Machine-learning estimates, not calculations

At the ML-predicted HSE06 level, the (Sc_C–N_i) defect complex in diamond (C) shows a binding energy (positive if they attract) (Sc_C(-1) + N_i(0) → Sc_C–N_i(-1)) of 1.41 eV.

According to estimated HSE06, F on O's site next to interstitial N in alpha-Al2O3 in R-3c has a binding energy (positive if they attract) (F_O(+1) + N_i(+1) → F_O–N_i(+2)) of -0.13 eV.

At the ML-estimated HSE06 level, the (As_C–Sr_C) defect complex in 3C-SiC in F-43m, no. 216 shows a binding energy (positive if they attract) (As_C(+1) + Sr_C(+1) → As_C–Sr_C(+2)) of 0.07 eV.

According to ML-HSE06, the (Sr_In–Be_i) defect complex in CuAu-I ordered In0.5Ga0.5As in P-4m2, no. 115 (an ordered alloy) has a binding energy (positive if they attract) (Sr_In(-1) + Be_i(+2) → Sr_In–Be_i(+1)) of 0.85 eV.

At the ML-estimated HSE06 level, the (Sc_Si–C_i) defect complex in alpha-quartz SiO2 in P3_221, no. 154 shows a binding energy (positive if they attract) (Fermi level at the valence band's top) of 1.53 eV.

According to ML-estimated HSE06, the (Na_Hf–Y_Hf) defect complex in hafnon (HfSiO4) has a binding energy (positive if they attract) (Na_Hf(+1) + Y_Hf(0) → Na_Hf–Y_Hf(+1)) of 0.37 eV.

At the ML-predicted HSE06 level, the (Ca_Y–Cd_Y) defect complex in cubic Y2O3 in Ia-3, no. 206 shows a binding energy (positive if they attract) (between neutral defects) of 0.78 eV.

According to surrogate HSE06, Al on B's site next to interstitial H in cubic BAs in F-43m has a binding energy (positive if they attract) (between neutral defects) of 0.12 eV.

At the estimated HSE06 level, the (Sb_Ge–Li_i) defect complex in rutile GeO2 in P4_2/mnm, no. 136 shows a binding energy (positive if they attract) (between neutral defects) of -0.19 eV.

According to ML-predicted HSE06, Hf on Si's site next to O on Si's site in ZrSiO4 in I41/amd has a binding energy (positive if they attract) (between neutral defects) of 0.57 eV.

At the estimated HSE06 level, Mo on Ga's site next to Si on O's site in beta-Ga2O3 in C2/m shows a binding energy (positive if they attract) (Mo_Ga(+3) + Si_O(+4) → Mo_Ga–Si_O(+7)) of -2.57 eV.

According to ML-estimated HSE06, In on Hf's site next to Y on Hf's site in monoclinic HfO2 in P21/c has a binding energy (positive if they attract) (In_Hf(+1) + Y_Hf(0) → In_Hf–Y_Hf(+1)) of 0.99 eV.

According to estimated HSE06, the (Al_Zn–Ti_Zn) defect complex in zinc-blende ZnTe has a binding energy (positive if they attract) (between neutral defects) of 0.48 eV.

At the ML-predicted HSE06 level, Ca on Zn's site next to Ta on Zn's site in wurtzite ZnO in P63mc shows a binding energy (positive if they attract) (between neutral defects) of 0.1 eV.

According to estimated HSE06, the (Li_Cd–Na_Cd) defect complex in zinc-blende CdTe in F-43m, no. 216 has a binding energy (positive if they attract) (Li_Cd(-1) + Na_Cd(-1) → Li_Cd–Na_Cd(-2)) of -0.29 eV.

At the surrogate HSE06 level, the (Al_Ga–Hf_Ga) defect complex in wurtzite GaN shows a binding energy (positive if they attract) (Fermi level at the conduction band's bottom) of 0.02 eV.

At the ML-predicted HSE06 level, the (Ti_In–Co_i) defect complex in bixbyite In2O3 shows a binding energy (positive if they attract) (Ti_In(+1) + Co_i(+1) → Ti_In–Co_i(+2)) of -0.24 eV.

According to ML-estimated HSE06, Na on Al's site next to Sn on Al's site in wurtzite AlN in P63mc has a binding energy (positive if they attract) (Fermi level at mid-gap) of 1.1 eV.

At the ML-HSE06 level, the (Cd_Al–Y_La) defect complex in rhombohedral LaAlO3 in R-3c, no. 167 shows a binding energy (positive if they attract) (between neutral defects) of 0.14 eV.

At the ML-estimated HSE06 level, the (C_O–F_O) defect complex in anatase TiO2 in I4_1/amd, no. 141 shows a binding energy (positive if they attract) (Fermi level at the host's own trapped hole's level) of -0.64 eV.

According to ML-predicted HSE06, the (P_Ga–Li_i) defect complex in zinc-blende GaAs has a binding energy (positive if they attract) (P_Ga(0) + Li_i(+1) + 2 e⁻ → P_Ga–Li_i(-1)) of 0.44 eV.

According to estimated HSE06, the (Sc_Zr–W_Zr) defect complex in monoclinic ZrO2 has a binding energy (positive if they attract) (Sc_Zr(-1) + W_Zr(+1) → Sc_Zr–W_Zr(0)) of 0.31 eV.

At the ML-estimated HSE06 level, substitutional carbon paired with an interstitial vanadium atom in c-Si shows a binding energy (positive if they attract) (Fermi level at the valence band's top) of -0.03 eV.

At the ML-predicted HSE06 level, the (C_Cu–N_O) defect complex in Cu2O in Pn-3m, no. 224 shows a binding energy (positive if they attract) (C_Cu(+1) + N_O(-1) → C_Cu–N_O(0)) of 1.8 eV.